Estimated by a model fitted to DFT

## Pt(111) on CeO2(110) (fluorite structure)
ML-predicted r2SCAN+rVV10 results
remark: this method failed a lab check: a work of adhesion's change between two substrates
interfacial cleavage energy: 1.27 J/m^2

## P4/mmm TiAlN2(001) [rock salt (100)] on C2/m CuAl(001)
ML-predicted r2SCAN+rVV10 results
work of separation (WoS): 3.15 J/m^2

## interface between Ir(111) and HfGeO$_{4}$(001)
ML-predicted r2SCAN+rVV10 results
remark: this method failed a lab check: a work of adhesion's change between two substrates
interfacial cleavage energy: 1.08 J/m^2

## tetragonal CuAu(110)/marcasite-type OsSb$_{2}$(010) stack
ML-predicted r2SCAN+rVV10 results
remark: this method failed a lab check: work of separation
work of separation (WoS): 1.71 J/m^2

## cubic ScAs(100)/fluorite-type NiSi$_{2}$(110) stack
ML-predicted r2SCAN+rVV10 results
work of separation (WoS): 1.21 J/m^2

## Immm K2PtS2(011) on Fm-3m NiO(100)
ML-predicted r2SCAN+rVV10 results
work of separation (WoS): 0.58 J/m^2

## L21 Co$_{2}$FeAl(100)/orthorhombic Bi$_{2}$TeO$_{5}$(100) stack
ML-predicted r2SCAN+rVV10 results
remark: this method failed a lab check: work of separation
work of separation (WoS): 1.48 J/m^2

## monoclinic Ta$_{2}$Se$_{3}$(10$\bar{1}$)/cubic Rb$_{2}$Se(110) stack
ML-predicted r2SCAN+rVV10 results
remark: this method failed a lab check: work of separation
work of separation (WoS): 0.41 J/m^2

## tetragonal Ti$_{3}$Ge(110)/tetragonal Ti$_{5}$Te$_{4}$(100) stack
ML-predicted r2SCAN+rVV10 results
work of separation (WoS): 1.39 J/m^2

## P63/mmc Ti(10-11) on Pm-3m Ba3SnO(100)
ML-predicted r2SCAN+rVV10 results
work of separation (WoS): 1.98 J/m^2

## L21 Co$_{2}$FeAl(111)/orthorhombic Nb$_{3}$B$_{4}$(001) stack
ML-predicted r2SCAN+rVV10 results
work of separation (WoS): 5.19 J/m^2

## L12 HfIr$_{3}$(100)/pyrite-type RuTe$_{2}$(100) stack
ML-predicted r2SCAN+rVV10 results
remark: this method failed a lab check: work of separation
work of separation (WoS): 2.89 J/m^2

## Pm-3m TiRu(111) on Cmcm SrSn(010)
ML-predicted r2SCAN+rVV10 results
work of separation (WoS): 1.99 J/m^2

## cubic CoSi$_{2}$(110)/hexagonal Ti(10$\bar{1}$1) stack
ML-predicted r2SCAN+rVV10 results
work of separation (WoS): 4.67 J/m^2

## cubic RuAl(100)/cubic Ca(100) stack
ML-predicted r2SCAN+rVV10 results
work of separation (WoS): 2.86 J/m^2

## rhombohedral LiRhO$_{2}$(0001)/hexagonal GaS(0001) stack
ML-predicted r2SCAN+rVV10 results
work of separation (WoS): 0.36 J/m^2